Approximate values from a learned model (not first-principles results)

Calculations on In0.5625Al0.4375Sb/AlSb on InAs(001) with ML-HSE06 + SOC (remark: this method failed a lab check) yield a conduction band lineup (AlSb measured from In₀.₅₆₂₅Al₀.₄₃₇₅Sb) of 0.12 eV.
Calculations on an In₀.₁₈₇₅Ga₀.₈₁₂₅Sb/GaAs₀.₀₆₂₅Sb₀.₉₃₇₅ heterostructure, coherently strained to (001)-oriented InAs with ML-HSE06 + SOC (remark: this method failed a lab check) yield a conduction band lineup (GaAs₀.₀₆₂₅Sb₀.₉₃₇₅ measured from In₀.₁₈₇₅Ga₀.₈₁₂₅Sb) of 0.01 eV.
Calculations on In0.5625Al0.1875Ga0.25As/Si0.34375Ge0.5625Sn0.09375 on Al0.75Ga0.25As(001) with ML-HSE06 + SOC (remark: this method failed a lab check) yield a conduction band lineup (Si₀.₃₄₃₇₅Ge₀.₅₆₂₅Sn₀.₀₉₃₇₅ measured from In₀.₅₆₂₅Al₀.₁₈₇₅Ga₀.₂₅As) of 0.23 eV.
Calculations on an In₀.₈₁₂₅Ga₀.₁₈₇₅As/In₀.₁₂₅Ga₀.₈₇₅As₀.₈₇₅P₀.₁₂₅ heterostructure, coherently strained to (001)-oriented GaAs with ML-HSE06 + SOC (remark: this method failed a lab check) yield a conduction band lineup (In₀.₁₂₅Ga₀.₈₇₅As₀.₈₇₅P₀.₁₂₅ measured from In₀.₈₁₂₅Ga₀.₁₈₇₅As) of 0.48 eV.
Calculations on an In₀.₁₂₅Al₀.₆₂₅Ga₀.₂₅N/Al₀.₇₅Ga₀.₂₅N heterostructure, coherently strained to (0001)-oriented AlN with ML-HSE06 + SOC (remark: this method failed a lab check) yield a conduction band lineup (Al₀.₇₅Ga₀.₂₅N measured from In₀.₁₂₅Al₀.₆₂₅Ga₀.₂₅N) of 0.74 eV.
With ML-HSE06 + SOC, we obtain for an In₀.₈₁₂₅Al₀.₁₈₇₅As₀.₅P₀.₅/GaAs₀.₁₈₇₅Sb₀.₈₁₂₅ heterostructure, coherently strained to (110)-oriented InAs₀.₀₂₅P₀.₉₇₅ (remark: this method failed a lab check) a conduction band lineup (GaAs₀.₁₈₇₅Sb₀.₈₁₂₅ measured from In₀.₈₁₂₅Al₀.₁₈₇₅As₀.₅P₀.₅) of 0.35 eV.
With ML-HSE06 + SOC, we obtain for an In₀.₃₇₅Ga₀.₆₂₅As₀.₅₆₂₅P₀.₄₃₇₅/In₀.₃₁₂₅Al₀.₆₈₇₅As₀.₃₇₅P₀.₆₂₅ heterostructure, coherently strained to (110)-oriented Ge (remark: this method failed a lab check) a conduction band lineup (In₀.₃₁₂₅Al₀.₆₈₇₅As₀.₃₇₅P₀.₆₂₅ measured from In₀.₃₇₅Ga₀.₆₂₅As₀.₅₆₂₅P₀.₄₃₇₅) of 0.13 eV.
With ML-HSE06 + SOC, we obtain for Al0.25Ga0.75P/GaAs on InP(110) (remark: this method failed a lab check) a conduction band lineup (GaAs measured from Al₀.₂₅Ga₀.₇₅P) of -0.28 eV.
With ML-HSE06 + SOC, we obtain for a Cd₀.₉₃₇₅Mg₀.₀₆₂₅Te/Hg₀.₃₇₅Cd₀.₆₂₅S₀.₂₅Te₀.₇₅ heterostructure, coherently strained to (001)-oriented CdTe (remark: this method failed a lab check) a conduction band lineup (Hg₀.₃₇₅Cd₀.₆₂₅S₀.₂₅Te₀.₇₅ measured from Cd₀.₉₃₇₅Mg₀.₀₆₂₅Te) of -0.73 eV.
Calculations on an InP/Al₀.₃₇₅Ga₀.₆₂₅P heterostructure, coherently strained to (001)-oriented GaAs with ML-HSE06 + SOC (remark: this method failed a lab check) yield a conduction band lineup (Al₀.₃₇₅Ga₀.₆₂₅P measured from InP) of 0.13 eV.
With ML-HSE06 + SOC, we obtain for InAs/GaAs0.4375Sb0.5625 on Ge(110) (remark: this method failed a lab check) a conduction band lineup (GaAs₀.₄₃₇₅Sb₀.₅₆₂₅ measured from InAs) of 0.64 eV.
With ML-HSE06 + SOC, we obtain for an InP/Hg₀.₅Zn₀.₅Se heterostructure, coherently strained to (001)-oriented InP (remark: this method failed a lab check) a conduction band lineup (Hg₀.₅Zn₀.₅Se measured from InP) of -0.59 eV.
With ML-HSE06 + SOC, we obtain for an In₀.₂₅Al₀.₆₂₅Ga₀.₁₂₅Sb/InAs heterostructure, coherently strained to (110)-oriented In₀.₃₇₅Al₀.₆₂₅Sb (remark: this method failed a lab check) a conduction band lineup (InAs measured from In₀.₂₅Al₀.₆₂₅Ga₀.₁₂₅Sb) of -1.55 eV.
With ML-HSE06 + SOC, we obtain for an In₀.₅Al₀.₀₆₂₅Ga₀.₄₃₇₅As/Hg₀.₃₇₅Mg₀.₆₂₅S₀.₉₃₇₅Se₀.₀₆₂₅ heterostructure, coherently strained to (001)-oriented InP (remark: this method failed a lab check) a conduction band lineup (Hg₀.₃₇₅Mg₀.₆₂₅S₀.₉₃₇₅Se₀.₀₆₂₅ measured from In₀.₅Al₀.₀₆₂₅Ga₀.₄₃₇₅As) of 0.15 eV.
With ML-HSE06 + SOC, we obtain for a GaSb/Al₀.₅₆₂₅Ga₀.₄₃₇₅P₀.₃₇₅Sb₀.₆₂₅ heterostructure, coherently strained to (001)-oriented GaSb (remark: this method failed a lab check) a conduction band lineup (Al₀.₅₆₂₅Ga₀.₄₃₇₅P₀.₃₇₅Sb₀.₆₂₅ measured from GaSb) of 0.05 eV.
With ML-HSE06 + SOC, we obtain for In0.25Al0.75As0.4375Sb0.5625/Al0.4375Ga0.5625Sb on Al0.375Ga0.625Sb(001) (remark: this method failed a lab check) a conduction band lineup (Al₀.₄₃₇₅Ga₀.₅₆₂₅Sb measured from In₀.₂₅Al₀.₇₅As₀.₄₃₇₅Sb₀.₅₆₂₅) of 0.10 eV.